Approximate values from a learned model

Compound, Space group, Case, Theory, Remark, Result
Y2CuMo2S7O, P2_1, -, ML-r²SCAN+U, -, average linear thermal expansivity at room temperature 9 10⁻⁶/K
LaInMoO6, P-31c, -, ML-DFT-r2SCAN, -, ΔH_f -2.5 eV/atom
"Mo3Ge/Si(110) Schottky contact, with interfacial W", -, -, ML-r²SCAN with HSE06 band edges, this method failed a lab check, n-type barrier height 0.5 eV
Al2VO4(OH)3, C2/m, -, ML-r²SCAN+U, without LO-TO splitting, maximum zone-center phonon frequency (no LO-TO splitting) 3770 cm⁻¹
NiMnAs2O7, C2, -, ML-DFT-HSE06, -, estimated VBM–CBM gap 3.5 eV
Li2PrNdTe4, P2/m, -, ML-DFT-HSE06, -, optical dielectric constant 7.5
Ge29Se61Te10 glass, -, -, ML-r²SCAN+rVV10, a learned potential made the glass, per-atom formation energy -0.2 eV/atom
Ca6Zr5Cd4O20, P3m1, -, ML-PBE0, -, static relative permittivity 20
Y2Ge8O19, P-4m2, -, ML-r²SCAN+rVV10, -, B_0 151 GPa
AgNdO2, R-3m, 300 K, ML-DFT-r2SCAN, -, lattice contribution to thermal conductivity in the isotopically pure limit 11 W/(m·K)
B-terminated ZrB2(0001)–Ag(001) interface, -, -, ML-r²SCAN+rVV10, this method failed a lab check, work of separation W_sep 2.9 J/m2
CaF2(110)–Os(0001) interface, -, -, ML-r²SCAN+rVV10 with HSE06 band edges, -, n-type barrier height 4.6 eV
AlNbBr8, Pmmn, -, ML-DFT-HSE06, -, estimated VBM–CBM gap 2.6 eV
Mn4V2O9, P-3c1, missing O atom, "an ML model of the study of a defect (r²SCAN, against HSE06's band edges)", further charges may be stable, E_f(defect) at E_F = (E_V + E_C)/2 for the most favorable chemical potentials 0.5 eV
ZrSi8Mo3(1 1 0) slab, P4, -, ML-DFT-r2SCAN, -, surface energy γ 2.0 J/m2
amorphous Ga0.9Sr0.1O1.45 on InGaSb2, -, -, ML-r²SCAN with hybrid band edges, a learned potential made the glass; this method failed a lab check, conduction-band offset ΔE_c (barrier for electrons) 1.0 eV
ZrRu/GaAs(001) Schottky contact, -, -, ML-r²SCAN with HSE06 band edges, this method failed a lab check, n-type barrier height 0.5 eV
orthorhombic NiGe(001)/rhombohedral La4Ti3O12(10-14), -, -, ML-r²SCAN+rVV10, this method failed a lab check, work of separation W_sep 1.2 J/m2
78.1SiO2-15ZnO-7B2O3 glass (mol%), -, -, ML-r²SCAN+rVV10, a learned potential made the glass, E 55 GPa
KMn2O3, Cmcm, -, ML-r²SCAN and HSE06, -, static relative permittivity 11
Nb2Se9, P-1, F substituting for Se, ML-DFT-HSE06, further charges may be stable, donor level (+1/0) above E_v 0.2 eV
LiSc2Te3(0 1 1) slab, Immm, -, ML-DFT-r2SCAN, -, surface energy γ 0.4 J/m2
Cd8Pd23MoO32(0 0 1) slab, I-4m2, -, ML-DFT-r2SCAN, -, surface energy γ 1.6 J/m2
RbLi3SnCl16, Cm, -, ML-r²SCAN+rVV10, -, estimated VBM–CBM gap 2.3 eV